Output of a DFT surrogate for materials that may not exist

HfNbPd3Au2 in No. 162, one hafnium and one palladium atom with their lattice sites swapped, charge: 0 | ML-r2SCAN | formation energy of a close antisite pair 1.45 eV
Ca3SF3(21-34) slab in No. 148, from the bulk band edges | ML-r2SCAN | valence band maximum below the vacuum level 2.82 eV
bilayer of Hg3AsSe4I | ML-r2SCAN+rVV10 (remark: this method failed a lab check) | work of separation 0.314 J/m2
Mo(110)/LaScO3(001) (orthorhombic perovskite structure) | ML-r2SCAN+rVV10 with HSE06 band edges | n-type Schottky barrier height 1.69 eV
Nd6Al20Sn3 in No. 166 | ML-r2SCAN | bulk modulus B 74 GPa
GaAs(001) covered by Ru2Si | ML-r2SCAN | energy per unit interface area 1.13 J/m2
Bi3NiO6 in No. 2 | ML-r2SCAN+U | estimated bandgap energy 0.47 eV
P in No. 166, isolated Y impurity | ML-r2SCAN+rVV10 | dissolution energy from the elemental solute -1.09 eV
Al(W) alloy at 400 K | ML-r2SCAN | free energy change per solute atom on segregation from the bulk to grain boundaries -0.37 eV
Sc4Ge3 in No. 220 | ML-r2SCAN+rVV10 | shear modulus G 59 GPa
Sr3MgZn2 in No. 123 | ML-r2SCAN | formation energy from the elements -0.13 eV atom⁻¹
MnInF5(0 4 1) slab in No. 55 | ML-r2SCAN+U | surface energy per unit area 0.49 J/m2
Sn3ZrO8 in Immm | ML-r2SCAN | high-frequency dielectric constant ε_∞ (r2SCAN) 4.21
Nb3Te8 in No. 148 | ML-r2SCAN | bulk modulus B 46.3 GPa
F-43m GaAs(100) deposited on R-3 CaMgC2O6(10-14) | ML-r2SCAN+rVV10 with HSE06 band edges | barrier height for holes going from GaAs to CaMgC2O6 4.34 eV
Sn3Ag2Zn4 in Pmmn | ML-r2SCAN | estimated bandgap energy 0.00 eV